None of the values below was calculated or measured; each is a machine-learned estimate of what the named method would yield. Some random noise has been added.

In the case of an overlayer of Sn(100) on LiF(001) (rock salt structure) with O at a coverage of 0.88 ML at the buried interface (remark: this method failed a lab check: a work of adhesion's change between two substrates), the work of separation after relaxation from surrogate r2SCAN+rVV10 is 0.2 J/m2.
At the surrogate r2SCAN level, the relaxed adhesion energy (work per area to split the interface, minimized over which surface keeps the impurity) for the Sn(100)-on-Ga-ended Ti2GaC(0001) (211 MAX structure) interface carrying 4.1 atoms/nm² of O (remark: not checked against measurements) is 0.9 J/m².
For a film of Ag(001) on Al2O3(0001) (corundum structure) with 1/3 ML of Zr at the interface (remark: not checked against measurements), the work of separation after relaxation expected from surrogate r2SCAN is 2.3 J/m2.
The surrogate r2SCAN+rVV10 work of adhesion (energy per area to part the interface into relaxed surfaces, leaving the impurity where the energy is lower) for Zr-ended Zr2SnC(0001) (211 MAX structure) coated with Pb(111), with a sheet density of 1.2e15 H atoms per cm² at the boundary (remark: this method has passed no lab check, and failed one on pairs that react) is 0.56 J/m².
Q: What is the surrogate r2SCAN relaxed work of separation (impurity left on the energetically preferred surface) for Au(001) bonded to TaC(001) (rock salt structure) with C at an areal density of 13.9 nm^-2 in between (remark: not checked against measurements)? A: 0.9 J/m².
Based on surrogate r2SCAN, the relaxed work of adhesion for the Bi(0001)/fluorite-type CoSi2(110) junction incorporating C impurities at 2.5e14 cm⁻² (remark: not checked against measurements) is estimated at 0.7 J/m².
Within surrogate r2SCAN+rVV10, the work of separation (relaxed, with the impurity staying on whichever surface gives the lower energy) for Ti(0001) deposited over 6.0 F atoms per square nanometre on rock salt-type ScN(001) (remark: this method failed its lab check) comes to 1.6 J/m2.
This section concerns the Ag(111)/Ti-ended Ti2AlC(0001) (211 MAX structure) boundary decorated with 4.7 atoms of O per square nanometre (remark: not checked against measurements), whose relaxed work of adhesion in surrogate r2SCAN is about 1.25 J/m².
The surrogate r2SCAN data give the relaxed work of separation (impurity left on the energetically preferred surface) for thortveitite-type Y2Si2O7(110) covered first with B at a coverage of 0.64 ML and then with Mo(110) (remark: not checked against measurements) as about 0.8 J/m2.
The relaxed work of separation for the W(110)/HfO2(110) (polar orthorhombic hafnia structure) boundary decorated with an amount of Cl equivalent to 0.55 ML (remark: not checked against measurements), according to surrogate r2SCAN, is 0.3 J/m2.
With surrogate r2SCAN, the relaxed film-substrate work of separation for the interface between Co(0001) and TiO2-ended SrTiO3(001) (cubic perovskite structure) containing H at 0.53 monolayer coverage (remark: not checked against measurements) is 0.20 J/m2.
According to surrogate r2SCAN+rVV10, the relaxed interfacial work of separation for the W(110)/Mo-ended CuAl2-type Mo2B(001) stack with Cr impurities at 8.2e14 cm⁻² between the layers (remark: this method has passed no lab check, and failed one on pairs that react) equals 5.2 J/m².
The surrogate r2SCAN+rVV10 result for the work of adhesion (energy per area to part the interface into relaxed surfaces, leaving the impurity where the energy is lower) of rock salt-type CaO(110) coated with W(110), with 12.4 atoms of S per square nanometre at the boundary (remark: this method failed a lab check: a work of adhesion's change between two substrates) is 0.9 J/m².
